Surrogate-model predictions

With ML-estimated DFT-HSE06, we obtain for a C–Ca defect pair (C_{i}–Ca_{Hf}) in orthorhombic hafnium dioxide (Pca21, no. 29) an E_bind (positive = bound) for (Ca_{Hf}–C_{i})′′ from Ca_{Hf}′′ + C_{i}^× of 0.5 eV. With surrogate DFT-r2SCAN, we obtain for Nb migration by the interstitial mechanism in SiC (P63mc) (4H, charge +4) a migration barrier of 2.28 eV. With estimated DFT-HSE06, we obtain for a defect pair of vanadium at an interstitial site and a C substitutional on O in bixbyite indium sesquioxide an E_bind (positive = bound) for (C_{O}–vanadium_{i})^••••• from C_{O}^•••• + vanadium_{i}^• of -1.12 eV. Calculations on a Zn–S defect pair (ZnAl–SO) in alpha-aluminium oxide (R-3c, no. 167) with ML-estimated DFT-HSE06 yield an E_bind (positive = bound) for (S_{O}–Zn_{Al})^••• from S_{O}^•• + Zn_{Al}^• of 2.77 eV. Calculations on B_{i} diffusion in rhombohedral lithium tantalate (R3c, no. 161) (1- charge state) with ML-estimated DFT-r2SCAN yield a migration barrier of 1.35 eV. With ML-DFT-HSE06, we obtain for Zn on Al's site next to interstitial Cr in wurtzite AlN (P63mc) an E_bind (positive = bound) for (Zn_{Al}–Cr_{i})^• from Zn_{Al}′ + Cr_{i}^•• of 1.7 eV. Calculations on interstitial K next to interstitial Ni in MgO (Fm-3m) with ML-predicted DFT-HSE06 yield an E_bind (positive = bound) for neutral pair from neutral constituents of 0.22 eV. Calculations on Si on Ti's site next to interstitial H in rutile TiO2 (P42/mnm) with ML-estimated DFT-HSE06 yield an E_bind (positive = bound) for (Si_{Ti}–H_{i})^× from Si_{Ti}^× + H_{i}^× of 0.16 eV. With ML-predicted DFT-HSE06, we obtain for a Li–Sn defect pair (Li_{i}–Sn_{C}) in cubic carbon (Fd-3m, no. 227) an E_bind (positive = bound) for (Sn_{C}–Li_{i})^× from Sn_{C}^× + Li_{i}^× of 1.37 eV. With surrogate DFT-HSE06, we obtain for a Na–Se defect pair (Na_{i}–Se_{Ge}) in diamond-cubic germanium (Fd-3m, no. 227) an E_bind (positive = bound) for (Se_{Ge}–Na_{i})^• from Se_{Ge}^•• + Na_{i}^• + 2 e⁻ of 0.22 eV. Calculations on a Na–Li defect pair (NaZn–LiZn) in zinc-blende ZnS (F-43m, no. 216) with ML-estimated DFT-HSE06 (remark: shallow levels aren't counted) yield a double acceptor level (−/2−) above Ev of 0.47 eV. Calculations on a Ga–C defect pair (GaZn–CZn) in wurtzite zinc(II) oxide with ML-predicted DFT-HSE06 yield an E_bind (positive = bound) for EF at the VBM of -0.65 eV.